compound	symmetry	system	functional	remark	result
Si–Ta–Al–Ti–O glass (15.3 at.% Si, 10.1 at.% Ta, 5.5 at.% Al, 1.6 at.% Ti and 67.4 at.% O)	-	-	ML-HSE06	a learned potential made the glass	estimated bandgap with tail states 4.74 eV
Rh₃Ir₃Sn₃Ta₅	#217	-	ML-r²SCAN	-	bulk modulus 220 GPa
Sc4As3	I-43d	(100) surface	ML-r2SCAN+D4	-	surface energy 1.23 J/m^2
Mn5Ir2	R-3m	-	ML-r²SCAN	-	estimated electronic band gap 0.00 eV
WC(10-10) deposited on AlInP₂(100) [zincblende (110)], coincidence cell 2	-	-	ML-r2SCAN+rVV10 with HSE06 band edges	this method failed a lab check	φBn 0.61 eV
NaPbLaSnP₄S₁₂	#1	-	ML-HSE06	-	estimated electronic band gap 3.01 eV
RhY₂B₁₀	#55	-	ML-r2SCAN, from the Fermi surface	-	average plasma frequency ωp 3.19 eV
MgVSiO4	Pnma	(100) surface	ML-r²SCAN	-	ionization potential (IP) 2.64 eV
CoGeS	#61	temperature: 300	ML-r²SCAN	-	direction-averaged phonon thermal conductivity of the isotopically pure crystal at 300 K from the Boltzmann transport equation with r2SCAN 19.4 W/m·K
C₁₁H₁₈O₄	#12	-	ML-HSE06	-	estimated electronic band gap 6.01 eV
face-centered cubic palladium	-	isolated Si impurity	ML-r²SCAN	-	solution enthalpy referenced to the pure solute element -1.83 eV
TlBe2(PmO3)F2	R32	(10-14) surface, from the bulk band edges	ML-HSE06	4f levels left out	ionization potential (IP) 6.45 eV